Machine-learning estimates, not calculations

## 4H-SiC, Sb occupying one C site adjacent to the Sc_Si substitutional defect
estimated HSE06 results
remark: shallow levels aren't counted
energy of the +2/+1 transition above the valence band top: 0.3 eV

## quartz-type GeO2, Ti_Ge-Li_i complex
ML-HSE06 results
remark: shallow levels aren't counted
transition level above valence band (+1/-1): 4.82 eV

## α-quartz SiO2, As replacing an O atom next to interstitial F
estimated HSE06 results
remark: shallow levels aren't counted
ε(+2/+1) referenced to the valence band edge: 1.11 eV

## 2H-WSe2 (P63/mmc), nearest-neighbor pair of a missing W atom and Ga substituting for W
ML-estimated HSE06 results
remark: shallow levels aren't counted
transition level above valence band (-2/-3): 0.95 eV

## monoclinic HfO2 (P21/c), interstitial N atom in the first coordination shell of the Ca_Hf substitutional defect
estimated HSE06 results
remark: shallow levels aren't counted
transition level above valence band (-1/-3): 3.22 eV

## β-Ga2O3, Sr on the Ga sublattice immediately neighbouring a vacancy left by a missing Ga atom
ML-predicted HSE06 results
remark: shallow levels aren't counted
thermodynamic charge transition level (-2/-3) from the valence band: 2.51 eV

## wurtzite GaN, O on N's site next to interstitial C
ML-predicted HSE06 results
remark: shallow levels aren't counted
+1/0 level relative to the VBM: 2.09 eV

## wurtzite AlN (P63mc), complex of Ca substituting for Al and interstitial N at nearest-neighbour separation
ML-estimated HSE06 results
remark: shallow levels aren't counted
(0/-1) level measured from the valence band maximum: 2.76 eV

## β-Si3N4 (P63/m), Na at a Si site beside Hf replacing a Si atom
ML-predicted HSE06 results
remark: shallow levels aren't counted
transition level above valence band (+1/0): 0.44 eV

## hexagonal La2O3 (P-3m1), Ca_La-O_i pair
ML-HSE06 results
remark: shallow levels aren't counted
E(-1/-3) − E_VBM: 2.36 eV

## 2H-MoS2 (P63/mmc), nearest-neighbor pair of Ni on the Mo site and a La_Mo substitution
estimated HSE06 results
remark: shallow levels aren't counted
transition level above valence band (+1/0): 0.09 eV

## ZnTe (F-43m), O on Te's site next to interstitial Li
estimated HSE06 results
remark: shallow levels aren't counted
ε(+1/-1) referenced to the valence band edge: 2.2 eV